Surrogate-model predictions for real and hypothetical materials.

According to ML-DFT (r2SCAN), monoclinic Li2Ca2SiSe (space group P21/c, no. 14) has a predicted VBM–CBM gap of 0.7 eV. According to ML-r2SCAN+rVV10, tetragonal Zr3PbSeS6 (space group P4/mmm, no. 123) has a predicted VBM–CBM gap of 0.4 eV. According to ML-DFT (r2SCAN), BaLi2MgO3 (space group Pm) has a predicted VBM–CBM gap of 4.0 eV. At the ML-r2SCANh level, triclinic Ca16Si8O31Se (space group P1, no. 1) shows a predicted VBM–CBM gap of 4.8 eV. According to ML-r2SCAN+rVV10, tetragonal VCu2Bi (space group P42/mmc, no. 131) has a predicted VBM–CBM gap of 0.0 eV. At the ML-DFT (r2SCAN) level, tetragonal La2PdAl7 (space group P-4m2, no. 115) shows a predicted VBM–CBM gap of 0.0 eV. According to ML-DFT (r2SCAN), orthorhombic Ca2Ag9Al16 (space group Immm, no. 71) has a predicted VBM–CBM gap of 0.0 eV. At the ML-DFT (r2SCAN) level, Sr23Ca8YO32 (space group P4/mmm) shows a predicted VBM–CBM gap of 0.0 eV. According to ML-DFT (r2SCAN), orthorhombic Sc6Au5B (space group Immm, no. 71) has a predicted VBM–CBM gap of 0.0 eV. According to ML-r2SCAN+rVV10, K2VSbS5 (space group Pnma) has a predicted VBM–CBM gap of 1.7 eV. At the ML-DFT (r2SCAN) level, rhombohedral Hf2ZrIrN (space group R-3, no. 148) shows a predicted VBM–CBM gap of 0.0 eV. At the ML-r2SCAN+rVV10 level, orthorhombic CuAlZrTe3 (space group Cmcm, no. 63) shows a predicted VBM–CBM gap of 0.0 eV.